{"formula": "Mg2Cu on GaN(0001)", "xc": "ML-r²SCAN with HSE06 band edges", "remark": "this method failed a lab check", "electron barrier [eV]": 1.10}
{"formula": "W2B on InP(110)", "xc": "ML-r²SCAN with HSE06 band edges", "remark": "this method failed a lab check", "electron barrier [eV]": 0.21}
{"formula": "Er3Si5 on top of β-Ga2O3(100)", "xc": "ML-r²SCAN with HSE06 band edges", "remark": "this method failed a lab check; 4f levels left out", "electron barrier [eV]": 0.01}
{"formula": "VCoSi on top of O-terminated diamond(111)", "xc": "ML-r²SCAN with HSE06 band edges", "remark": "this method failed a lab check", "electron barrier [eV]": 3.13}
{"formula": "LaPd5 on top of InP(110)", "xc": "ML-r²SCAN with HSE06 band edges", "remark": "this method failed a lab check", "electron barrier [eV]": 0.35}
{"formula": "HfRh3 on top of 4H-SiC(0001)", "xc": "ML-r²SCAN with HSE06 band edges", "remark": "this method failed a lab check", "electron barrier [eV]": 1.44}
{"formula": "Os on top of N-terminated diamond(100)", "xc": "ML-r²SCAN with HSE06 band edges", "remark": "this method failed a lab check", "electron barrier [eV]": 3.19}
{"formula": "Ti2Pd3 on top of GaAs(100)", "xc": "ML-r²SCAN with HSE06 band edges", "remark": "this method failed a lab check", "electron barrier [eV]": 0.60}
{"formula": "CoZn13 on top of AlP(001)", "xc": "ML-r²SCAN with HSE06 band edges", "remark": "this method failed a lab check", "electron barrier [eV]": 0.72}
{"formula": "Ti3Ga on top of Ge(100)", "xc": "ML-r²SCAN with HSE06 band edges", "remark": "this method failed a lab check", "electron barrier [eV]": 0.47}
{"formula": "V3Si on 4H-SiC(0001)", "xc": "ML-r²SCAN with HSE06 band edges", "remark": "this method failed a lab check", "electron barrier [eV]": 0.93}
{"formula": "Nb2Se on top of InAlAs2(110)", "xc": "ML-r²SCAN with HSE06 band edges", "remark": "this method failed a lab check", "electron barrier [eV]": 0.59}
{"formula": "VSb2 on top of AlGaN2(000-1)", "xc": "ML-r²SCAN with HSE06 band edges", "remark": "this method failed a lab check", "electron barrier [eV]": 1.93}
{"formula": "ZrZn2 on top of BP(001)", "xc": "ML-r²SCAN with HSE06 band edges", "remark": "this method failed a lab check", "electron barrier [eV]": 0.99}
{"formula": "Fe5Si3 on top of AlN(0001)", "xc": "ML-r²SCAN with HSE06 band edges", "remark": "this method failed a lab check", "electron barrier [eV]": 2.39}
{"formula": "LaZn5 on top of GaP(100)", "xc": "ML-r²SCAN with HSE06 band edges", "remark": "this method failed a lab check", "electron barrier [eV]": 0.92}
{"formula": "Hf5Sn3 on top of AlN(000-1)", "xc": "ML-r²SCAN with HSE06 band edges", "remark": "this method failed a lab check", "electron barrier [eV]": 2.58}
{"formula": "HfIr3 on top of Ge(100)", "xc": "ML-r²SCAN with HSE06 band edges", "remark": "this method failed a lab check", "electron barrier [eV]": 0.54}
{"formula": "VGe2 on CdTe(001)", "xc": "ML-r²SCAN with HSE06 band edges", "remark": "this method failed a lab check", "electron barrier [eV]": 0.39}
{"formula": "TiPt3 on top of CdZnTe2(110)", "xc": "ML-r²SCAN with HSE06 band edges", "remark": "this method failed a lab check", "electron barrier [eV]": 0.60}
{"formula": "Zr2Ag on Si(110), with segregated In", "xc": "ML-r²SCAN with HSE06 band edges", "remark": "this method failed a lab check", "electron barrier [eV]": 0.39}
{"formula": "FeNi on top of Si(100), with segregated O", "xc": "ML-r²SCAN with HSE06 band edges", "remark": "this method failed a lab check", "electron barrier [eV]": 0.57}
{"formula": "RuGa on top of GaN(000-1)", "xc": "ML-r²SCAN with HSE06 band edges", "remark": "this method failed a lab check", "electron barrier [eV]": 1.58}
{"formula": "Ta5As4 on Si(111)", "xc": "ML-r²SCAN with HSE06 band edges", "remark": "this method failed a lab check", "electron barrier [eV]": 0.48}